Estimated by a model fitted to DFT

When P63/mmc Zn(0001) on I4/mcm V5Si3(100) is calculated with surrogate r²SCAN+rVV10, the interfacial work of separation is 3.2 J/m2.
When P4/mmm NbRu(101) on Im-3m Fe(100) is calculated with surrogate r²SCAN+rVV10, the interfacial work of separation is 4.6 J/m2.